Compound, Symmetry, Method, Predicted band gap [eV]
Al1 B4 Cr1 Mn2, Pmmm, ML-r²SCAN, 0.00
Al2 C1 Cs2 Rb1 S6, C2/c, ML-r2SCAN+rVV10, 2.52
Cd2 S1 Se2 Zn1, Cmc21, ML-r2SCAN+rVV10, 1.48
K3TiTlSb2F16, C2221, ML-r²SCAN, 3.81
Cl2 N6 Zr7, P-3m1, ML-r²SCAN, 0.00
Ag1 Bi1 Na3 S8 Sc3, P-3m1, ML-r²SCAN, 1.83
Cs3 H7 Mg2, I4/mmm, ML-r²SCAN, 3.43
Sb2 Te1 Y3, P-3m1, ML-r²SCAN, 0.00